Rough figures, taken from calculations and perturbed at random.

For the upper bound on the migration barrier (in all three dimensions) for O-vacancy-assisted migration of O-site C in BeO (P63mc, #186, wurtzite, q=0), the approximate r2SCAN meta-GGA value is about 3.71 eV.
Approximate HSE06 hybrid DFT migration barrier (within the (0 0 1) plane) for interstitial Be (Be_{i}) diffusion in BN (P63/mmc, #194, hexagonal, q=+2): about 0.52 eV.
For the B_Si defect coordinated to 2 Ge and 2 Si at site 1 in plane 3 of Si0.5Ge0.5/a-Ti0.50(Si,Ge)0.50 junction sample 6, we find the approximate HSE06 + spin-orbit coupling segregation energy from the bulk to be -0.57 eV.
Applied to Pnma Sb2S3(100) on I-42m Cu2ZnGeS4(001), approximate r²SCAN+rVV10 with HSE06 band edges gives the conduction offset (film less substrate) as -0.7 eV.
Our approximate HSE06 hybrid DFT estimate of the segregation energy (from the interior of In0.5Ga0.5P) for an interfacial Mn impurity occupying the Al, Ga or In site in the In0.5Al0.5P-on-In0.5Ga0.5P(001) heterostructure (areal density 1.55 × 10¹⁴ cm⁻²) is 0.1 eV.
With the approximate r²SCAN+rVV10 with HSE06 band edges functional, the valence offset (film less substrate) for a film of tetragonal BiOCl(001) on pyrochlore La2Sn2O7(100) works out to about -0.74 eV.
The binding energy (positive if they attract) (Y_Hf(-1) + v_O(-2) → Y_Hf–v_O(-3)) obtained with approximate HSE06 hybrid DFT for Y on Hf's site next to a vacancy of O in HfO2 (Pca21) is -0.11 eV.
The entry for Mg replacing Ga or In at the interface of In0.25Ga0.75N grown on GaN(0001) (areal density 2.85 × 10¹⁴ cm⁻²) records the approximate HSE06 hybrid DFT segregation energy (from the interior of GaN) as -0.15 eV.
According to approximate r2SCAN meta-GGA, the lowest energy found relative to the nearest pair (charge -4, 5.67 Å apart) for a pair made of a Ga vacancy defect and Zn at the Ga position in zinc-blende AsGa (remark: Zn_Ga–v_Ga can rearrange into a lower defect) equals -0.2 eV.
As for O-vacancy-assisted migration of O-site N in O3SrTi (I4/mcm, #140, tetragonal, q=+1) (remark: The test that the top is a first-order saddle didn't settle), the migration barrier (in all three dimensions) with approximate r2SCAN meta-GGA comes out at 1.9 eV.
The value we adopt for the approximate HSE06 + spin-orbit coupling hole barrier from the first layer into the second of the Hg0.5625Zn0.3125Cd0.125S0.25Se0.75/MgSe heterojunction, coherently strained to (001)-oriented InP is about 1.00 eV.
For InP(100) contacted by Hf3Ge2 (remark: this method failed its lab check), the approximate r²SCAN with HSE06 band edges hole barrier is about 0.78 eV.
We report the approximate HSE06 hybrid DFT migration barrier (within the (1 0 0) plane) for Li migration by the interstitial mechanism in HfO2 (P21/c, monoclinic, charge +1) as about 1.0 eV.
Applied to a pair made of S at the O position and Mg at the Ga position in β-Ga2O3 (C2/m, #12) (remark: Mg_Ga–S_O(+5) has rearranged away from the named sites; Mg_Ga–S_O(+5) may not be converged), approximate HSE06 hybrid DFT gives the transition level below conduction band (+5/+3) as about 3.1 eV.
Approximate r²SCAN (VASP, relaxed) | sample 11 of silicon contacted by amorphous Ti0.50Si0.50 with the Si atom at site 1 of plane 2 (adjacent to 1 Ti and 4 Si) replaced by As | shift of the electron barrier | -0.1 eV
For O-vacancy-assisted migration of O-site Cl in GeO2 (P42/mnm, #136, rutile, q=+3) (remark: The guest and the vacancy have formal charges of one sign, so they may repel, and be kept together only by the definition), we find the approximate r2SCAN meta-GGA migration barrier (in all three dimensions) to be about 1.42 eV.
Our approximate HSE06 hybrid DFT estimate of the transition level below conduction band (0/-1) for a pair made of C at the N position and C at the N position in wurtzite AlN (P63mc, #186) is about 3.78 eV.
